Machine-learning estimates, not calculations

ML-predicted r²SCAN+rVV10 run on hexagonal ruthenium(101̄1) grown on orthorhombic aluminum titanate (010) (remark: this method failed a lab check: work of separation) finished: W_sep = 1.39 J/m^2
ML-predicted r²SCAN+rVV10 run on hexagonal tungsten mononitride (101̄2) grown on tetragonal Ti₅Si₄(100) finished: W_sep = 4.49 J/m^2
ML-predicted r²SCAN+rVV10 run on Fd-3m TiW(111) [bcc (111)] on F-43m GaAs(111)B (remark: this method failed a lab check: work of separation) finished: W_sep = 3.37 J/m^2
ML-predicted r²SCAN+rVV10 run on CsCl-type PrCd(110) grown on trigonal silica(011̄1) (remark: this method failed a lab check: work of separation) finished: W_sep = 1.82 J/m^2
ML-predicted r²SCAN+rVV10 run on cubic zinc sulfide (110) grown on chalcopyrite silver indium telluride (110) finished: W_sep = 0.25 J/m^2
ML-predicted r²SCAN+rVV10 run on rock-salt neodymium monotelluride (100) grown on cubic scandium trialuminide (100) finished: W_sep = 1.28 J/m^2
ML-predicted r²SCAN+rVV10 run on tetragonal Mn₃Ga(001) grown on orthorhombic strontium hydride (001) (remark: this method failed a lab check: work of separation) finished: W_sep = 1.24 J/m^2
ML-predicted r²SCAN+rVV10 run on orthorhombic antimony selenide (100) grown on cubic platinum diphosphide (110) finished: W_sep = 0.86 J/m^2
ML-predicted r²SCAN+rVV10 run on cubic bismuth stannate (110) grown on hexagonal lithium peroxide (112̄0) finished: W_sep = 0.86 J/m^2
ML-predicted r²SCAN+rVV10 run on tetragonal tetrapalladium sulfide (110) grown on hexagonal niobium nitride (101̄2) finished: W_sep = 3.98 J/m^2
ML-predicted r²SCAN+rVV10 run on tetragonal CuAu(101) grown on rhombohedral bismuth triiodide (0001) (remark: this method failed a lab check: work of separation) finished: W_sep = 0.54 J/m^2
ML-predicted r²SCAN+rVV10 run on L10 NbIr(100) grown on β′-TaRu(101) finished: W_sep = 5.1 J/m^2